Nd$_{3}$IrO$_{7}$ (P2$_{1}$/c), Nd vacancy defect / ML-hybrid DFT (HSE06) (remark: further charges may be stable; 4f levels left out) / (+/0) CTL above the VBM: 0.48 eV
Li$_{4}$ZnP$_{2}$ (Cc) / ML-r2SCAN+rVV10 / direction-averaged phonon thermal conductivity of the isotopically pure crystal at 300 K from the Boltzmann transport equation with r2SCAN: 2.30 W/m-K
K$_{2}$U$_{3}$Se$_{4}$O$_{18}$ (P$\bar{1}$), (100)-oriented surface / ML-RPBE / adsorption energy of NH$_{2}$ calculated with the RPBE functional: 1.19 eV
Li$_{2}$Ni$_{3}$GaO$_{8}$ (P$\bar{3}$1m) / ML-hybrid DFT (HSE06) / predicted energy band gap: 1.98 eV
Ti$_{2}$AuB (Cmcm) / ML-DFT (r2SCAN) / shear modulus: 73 GPa
Hg$_{2}$SrIrO$_{6}$ (P2$_{1}$/m) / ML-DFT (r2SCAN) (remark: without LO-TO splitting) / highest-frequency Γ mode without LO–TO splitting: 745 cm⁻¹
La$_{2}$CoSe$_{4}$ (P4$_{2}$/ncm), neutral Se vacancy defect, μ_Se at the Se-rich limit / ML-r2SCAN+U / formation energy E$_{f}$: 2.62 eV
a-Se-As-Mg (27 at.% As and 11 at.% Mg, balance Se) / ML-hybrid DFT (HSE06) (remark: a learned potential made the glass) / predicted E$_{gap}$ (excl. tail states): 2.29 eV
Zr4NiP (P4/nbm) / ML-DFT (r2SCAN) / predicted energy band gap: 0.00 eV
Ca$_{2}$MgSi$_{2}$ (C2/m), (001)-oriented surface / ML-DFT (r2SCAN) / γ$_{surf}$: 0.80 J/m^2
a-Se-Te-Si (38 at.% Te and 10 at.% Si, balance Se) / ML-r2SCAN+rVV10 (remark: a learned potential made the glass) / formation energy per atom: -0.06 eV per atom
amorphous tin aluminum indium silicon oxide (Al/(Sn+Al+In+Si) = 0.28, In/(Sn+Al+In+Si) = 0.22, Si/(Sn+Al+In+Si) = 0.16) / ML-DFT (r2SCAN) (remark: a learned potential made the glass) / static dielectric constant ε$_{0}$: 11.4
Hf$_{4}$CuN$_{2}$ (P6$_{3}$/mmc), (10$\bar{1}$2)-oriented surface / ML-DFT (r2SCAN) / electron work function: 3.64 eV
ML MoTe$_{2}$ supported on PtTe / ML-r2SCAN+rVV10 / ideal work of separation (unrelaxed): 0.35 J/m^2
La$_{3}$NiSn$_{7}$ (Amm2), (001)-oriented surface / an ML model of the study of adsorption in HSE06 (starting from r2SCAN's structures) / E$_{ads}$(H) from HSE06: -0.18 eV
Mn$_{5}$Bi$_{4}$ (P$\bar{6}$m2) / ML-DFT (r2SCAN) / formation energy from the elements: 0.04 eV per atom